Machine-learning estimates for known or invented materials.

With ML-r²SCAN+rVV10, we obtain for the (103) surface of AgCoGa (space group Imma) a work function of 4.51 eV.
Calculations on V2BaS6 (space group I-4m2, no. 119) with ML-r²SCAN (remark: without LO-TO splitting) yield a highest zone-center phonon of 519 cm-1.
With ML-r²SCAN, we obtain for Sc5AsIr4 (space group P-1, no. 2) a shear modulus of 64 GPa.
Calculations on Sr6PtRh2N (space group P21/c) with ML-HSE yield an estimated band gap of 0.00 eV.
Calculations on EuRhBi (space group P-3m1) with ML-r²SCAN yield a shear modulus of 22.2 GPa.
With ML-r²SCAN+rVV10 on a learned potential's paths, we obtain for V_Zn migration in ordered Mg0.125Zn0.875Se (space group P1, no. 1) (ion charge: 2, path: the easiest) a migration barrier of 1.12 eV.
Calculations on a (10-10)-oriented W4TiC5 surface (space group P-6m2, no. 187) with ML-r²SCAN yield a surface energy of 3.53 J/m2.
Calculations on BL LuTe2S with ML-r²SCAN+rVV10 (remark: this method failed a lab check) yield a work of separation of 0.397 J/m².
With ML-RPBE, we obtain for a (110)-oriented BeCdS2 surface (space group Pmc21, no. 26) an adsorption energy of H by RPBE of 1.56 eV.
With ML-r²SCAN, we obtain for WZn2O5 (space group C2221, no. 20) an estimated band gap of 2.68 eV.
With ML-r²SCAN, we obtain for amorphous HfSiO4 with a NbRu metal gate (remark: a learned potential made the glass; this method failed a lab check) an effective work function of 4.25 eV.
With ML-r²SCAN, we obtain for Lu4CaGe3N8 (space group Cm, no. 8) an estimated band gap of 1.62 eV.